Surrogate-model predictions

| formula | theory | remark | result |
|---|---|---|---|
| Fm-3m Cu(111) on Fm-3m Ir(111) | surrogate r²SCAN+rVV10 | - | work of separation per unit area 4.25 J m-2 |
| orthorhombic SrZrO3(001) covered by cubic BaMoO3(100) | surrogate r²SCAN+rVV10 | this method failed a lab check: work of separation | work of separation per unit area 1.54 J m-2 |
| Fm-3m NdTe(100) on Fm-3m Ir(111) | surrogate r²SCAN+rVV10 | - | work of separation per unit area 2.73 J m-2 |
| F-43m YPtSb(110) on Fm-3m Be2C(111) | surrogate r²SCAN+rVV10 | - | work of separation per unit area 0.97 J m-2 |
| cubic CoGa(110) covered by tetragonal Hf3Si2(100) | surrogate r²SCAN+rVV10 | - | work of separation per unit area 3.42 J m-2 |
| cubic AlAs(100) covered by cubic LuMg(100) | surrogate r²SCAN+rVV10 | this method failed a lab check: work of separation | work of separation per unit area 2.99 J m-2 |
| MgCu2-type ZrW2(110) covered by cubic Ba3SnO(100) | surrogate r²SCAN+rVV10 | - | work of separation per unit area 2.2 J m-2 |
| Mg(0001)/LiAlO2(100) (γ-LiAlO2 structure) | surrogate r²SCAN+rVV10 | this method failed a lab check: a work of adhesion's change between two substrates | interface separation energy 0.31 J m-2 |
| Pnma SrNbO3(101) on Pnma GeSe(001) | surrogate r²SCAN+rVV10 | this method failed a lab check: work of separation | work of separation per unit area 0.85 J m-2 |
| hexagonal Be(0001) covered by D03 LaMg3(100) | surrogate r²SCAN+rVV10 | - | work of separation per unit area 2.11 J m-2 |
| Nowotny–Juza LiZnN(110) covered by FeSi-type PdGa(110) | surrogate r²SCAN+rVV10 | this method failed a lab check: work of separation | work of separation per unit area 2.03 J m-2 |
| rhombohedral Bi(0001) covered by tetragonal Ir3Si(110) | surrogate r²SCAN+rVV10 | - | work of separation per unit area 2.48 J m-2 |
| Cu(001)/InTaO4(010) (wolframite structure) | surrogate r²SCAN+rVV10 | this method failed a lab check: a work of adhesion's change between two substrates | interface separation energy 1.47 J m-2 |
| P-Ti3AlC(111) covered by orthorhombic CaTi2O4(010) | surrogate r²SCAN+rVV10 | - | work of separation per unit area 3.79 J m-2 |
| Cmcm ZrSi2(021) on Fm-3m Ca(110) | surrogate r²SCAN+rVV10 | - | work of separation per unit area 1.99 J m-2 |
| Pb(111)/PtSi(111) (MnP structure) | surrogate r²SCAN+rVV10 | this method has passed no lab check, and failed one on pairs that react | interface separation energy 1.46 J m-2 |
| t-ZrO2(100) covered by orthorhombic antiperovskite Ba3GeO(010) | surrogate r²SCAN+rVV10 | - | work of separation per unit area 1.4 J m-2 |
| Pm-3m TiIr3(111) on R-3c AlF3(0001) | surrogate r²SCAN+rVV10 | this method failed a lab check: work of separation | work of separation per unit area 0.82 J m-2 |
| tetragonal HgCdTe2(001) [zincblende (100)] covered by monoclinic TaON(11-1) | surrogate r²SCAN+rVV10 | - | work of separation per unit area 0.37 J m-2 |
| body-centered cubic K(110) covered by orthorhombic YGe3(010) | surrogate r²SCAN+rVV10 | - | work of separation per unit area 1.25 J m-2 |
| W(110)/NbB(111) (CrB structure) | surrogate r²SCAN+rVV10 | this method has passed no lab check, and failed one on pairs that react | interface separation energy 5.25 J m-2 |
| cubic CaSe(100) covered by hexagonal Zr5Al3C(10-10) | surrogate r²SCAN+rVV10 | this method failed a lab check: work of separation | work of separation per unit area 0.85 J m-2 |
| tetragonal Ba2ZrO4(001) covered by orthorhombic LaAsTe(101) | surrogate r²SCAN+rVV10 | - | work of separation per unit area 0.85 J m-2 |
| Ca(001)/Al2SiO5(001) (andalusite structure) | surrogate r²SCAN+rVV10 | this method failed a lab check: a work of adhesion's change between two substrates | interface separation energy 1.76 J m-2 |
| P63/mmc Ta2GaC(0001) on Immm Li2PdO2(001) | surrogate r²SCAN+rVV10 | this method failed a lab check: work of separation | work of separation per unit area 2.82 J m-2 |
| P21/c ZnAs2(100) on Fd-3m C(100) | surrogate r²SCAN+rVV10 | - | work of separation per unit area 2.13 J m-2 |
| Pnma Ru2Si(010) on Fd-3m YPt2(110) | surrogate r²SCAN+rVV10 | - | work of separation per unit area 3.88 J m-2 |
| Fm-3m Co(111) on Fm-3m KCl(110) | surrogate r²SCAN+rVV10 | this method failed a lab check: work of separation | work of separation per unit area 0.53 J m-2 |
| half-Heusler TmNiSb(100) covered by tetragonal Zr2Ni(110) | surrogate r²SCAN+rVV10 | this method failed a lab check: work of separation | work of separation per unit area 3.09 J m-2 |
| La(001)/InTaO4(010) (wolframite structure) | surrogate r²SCAN+rVV10 | this method failed a lab check: a work of adhesion's change between two substrates | interface separation energy 2.79 J m-2 |
| orthorhombic Cu3Sn(100) covered by monoclinic Pt3Si(110) | surrogate r²SCAN+rVV10 | - | work of separation per unit area 2.99 J m-2 |
| tetragonal BaTiO3(100) covered by rhombohedral CaGa2As2(10-14) | surrogate r²SCAN+rVV10 | - | work of separation per unit area 1.21 J m-2 |